Task: estimate the ML-r²SCAN+rVV10 with HSE06 band edges result for the TaIr3 (111) (Pm-3m)/MoSe2 (0001) (P6_3/mmc) contact (remark: this method failed a lab check).
Answer: electron barrier 0.5 eV

Task: estimate the ML-r2SCAN meta-GGA result for amorphous SiO2/HfO2 with a mixed-oxide dipole layer (50% Ac, 50% Rb, 3.6×10¹⁴ cations/cm²) (remark: a learned potential made the glass; this method failed a lab check; the HfO2 is largely crystalline).
Answer: threshold shift -1.34 V

Q: What does ML-r2SCAN meta-GGA give for LiCd4Si5O14(OH) (space group No. 2)?
A: The energy of formation is -2.4 eV/atom.

Q: What does ML-r²SCAN with HSE06 band edges give for a B dopant on a Ge site in CuAlGeS4 (space group No. 82) (in the growth that favours it most) (remark: further charges may be stable)?
A: The formation energy with Fermi level in mid gap is 0.4 eV.